Machine-learning estimates, not calculations

According to surrogate r²SCAN+rVV10, SrZnF₄(112) (I4₁/a) with a Cu(110) (Fm3̄m) overlayer (remark: this method failed a lab check: work of separation) has a work of separation per unit area of 0.86 J/m^2. At the surrogate r²SCAN+rVV10 level, AlN(112̄0) (P6₃mc) with a Ca₃BiN(110) (Pm3̄m) overlayer shows a work of separation per unit area of 1.29 J/m^2. At the surrogate r²SCAN+rVV10 level, KErS₂(0001) (R3̄m) with a V₃Ge(100) (Pm3̄n) overlayer (remark: this method failed a lab check: work of separation) shows a work of separation per unit area of 0.39 J/m^2. According to surrogate r²SCAN+rVV10, Y₂Si₂O₇(010) (C2/m) with a ScNiSb(110) (F4̄3m) overlayer has a work of separation per unit area of 1.1 J/m^2. According to surrogate r²SCAN+rVV10, ScAs(100) (Fm3̄m) with a Ni₃N(0001) (P6₃22) overlayer has a work of separation per unit area of 2.77 J/m^2. At the surrogate r²SCAN+rVV10 level, P-3m1 Co2AlSi2(0001) on C2/c LaNbO4(110) (remark: this method failed a lab check: work of separation) shows a work of separation per unit area of 0.93 J/m^2. According to surrogate r²SCAN+rVV10, FePt(101) (P4/mmm) with a Ti₃SiC₂(0001) (P6₃/mmc) overlayer has a work of separation per unit area of 4.68 J/m^2. At the surrogate r²SCAN+rVV10 level, F-43m ZnSe(110) on P21/c Pb2O3(100) shows a work of separation per unit area of 0.81 J/m^2. According to surrogate r²SCAN+rVV10, R-3m Bi2Te3(0001) on F-43m AlP(100) has a work of separation per unit area of 0.4 J/m^2. According to surrogate r²SCAN+rVV10, ZnSe(100) (F4̄3m) with a LaAsTe(001) (Pnma) overlayer has a work of separation per unit area of 0.83 J/m^2. According to surrogate r²SCAN+rVV10, InPO₄(011) (Cmcm) with an Y₂MoO₆(100) (C2/c) overlayer has a work of separation per unit area of 1.48 J/m^2. At the surrogate r²SCAN+rVV10 level, MnS(100) (Fm3̄m) with a Cu(100) (Fm3̄m) overlayer (remark: this method failed a lab check: work of separation) shows a work of separation per unit area of 1.39 J/m^2. According to surrogate r²SCAN+rVV10, I4/mmm La2BiO2(101) on Cmcm NiB(111) has a work of separation per unit area of 1.9 J/m^2. At the surrogate r²SCAN+rVV10 level, CsGeI₃(112̄0) (R3m) with a BaSnF₆(112̄0) (R3̄) overlayer shows a work of separation per unit area of 0.19 J/m^2. At the surrogate r²SCAN+rVV10 level, the interface between Pb(001) and corundum-type In₂O₃(011̄2) (remark: this method failed a lab check: a work of adhesion's change between two substrates) shows an interface separation energy of 0.92 J/m^2. According to surrogate r²SCAN+rVV10, Pm-3n Nb3Ge(100) on Fm-3m KF(100) (remark: this method failed a lab check: work of separation) has a work of separation per unit area of 0.79 J/m^2. According to surrogate r²SCAN+rVV10, R-3m Pt2Te3(0001) on P63/mmc Zn(0001) has a work of separation per unit area of 0.61 J/m^2. According to surrogate r²SCAN+rVV10, Pt₃Ge₂(100) (Pnma) with an YNi₂(110) (Fd3̄m) overlayer has a work of separation per unit area of 3.91 J/m^2. At the surrogate r²SCAN+rVV10 level, P63/mmc Pt2Si3(10-10) on I-42m Cu2CdSnS4(001) (remark: this method failed a lab check: work of separation) shows a work of separation per unit area of 0.84 J/m^2. According to surrogate r²SCAN+rVV10, P212121 BaSiO3(001) on P-31m BaSb2O6(11-20) has a work of separation per unit area of 0.77 J/m^2. At the surrogate r²SCAN+rVV10 level, YPd₃(100) (Pm3̄m) with a ScPd₃(110) (Pm3̄m) overlayer shows a work of separation per unit area of 3.57 J/m^2. According to surrogate r²SCAN+rVV10, Rh(111) (Fm3̄m) with a Ni₃Ge(110) (Pm3̄m) overlayer has a work of separation per unit area of 4.44 J/m^2. At the surrogate r²SCAN+rVV10 level, Mg₃Sb₂(101̄1) (P3̄m1) with a MgI₂(0001) (P3̄m1) overlayer shows a work of separation per unit area of 0.21 J/m^2. At the surrogate r²SCAN+rVV10 level, Pnnm PtGe2(110) on R-3m CuInO2(11-20) (remark: this method failed a lab check: work of separation) shows a work of separation per unit area of 1.28 J/m^2. At the surrogate r²SCAN+rVV10 level, P63/mmc Ti(10-11) on Pm-3m ZrRh3(110) shows a work of separation per unit area of 5.7 J/m^2. According to surrogate r²SCAN+rVV10, CuGaSe₂(101) (I4̄2d) with a CrO₂(101) (P4₂/mnm) overlayer (remark: this method failed a lab check: work of separation) has a work of separation per unit area of 0.9 J/m^2. According to surrogate r²SCAN+rVV10, the interface between Ir(111) and Sn-ended Zr₂SnC(0001) (remark: this method has passed no lab check, and failed one on pairs that react) has an interface separation energy of 3.81 J/m^2. At the surrogate r²SCAN+rVV10 level, K₂PtS₂(011) (Immm) with an AgCuS(010) (Cmcm) overlayer shows a work of separation per unit area of 0.37 J/m^2. At the surrogate r²SCAN+rVV10 level, TeO₃(011̄2) (R3̄c) with a Tc(0001) (P6₃/mmc) overlayer (remark: this method failed a lab check: work of separation) shows a work of separation per unit area of 4.86 J/m^2. According to surrogate r²SCAN+rVV10, Na(110) (Im3̄m) with a Pd(110) (Fm3̄m) overlayer has a work of separation per unit area of 1.91 J/m^2. At the surrogate r²SCAN+rVV10 level, I4/mcm V5Si3(100) on Pa-3 PdSb2(100) shows a work of separation per unit area of 3.02 J/m^2. According to surrogate r²SCAN+rVV10, Bi(0001) (R3̄m) with a HoS(100) (Fm3̄m) overlayer has a work of separation per unit area of 0.81 J/m^2.